Machine-learning estimates, not calculations

When the Y_Hf–S_O pair in m-HfO₂ is calculated with surrogate HSE06 (remark: shallow levels aren't counted), the trap level E_t − E_v (3+/5+) is 1.23 eV.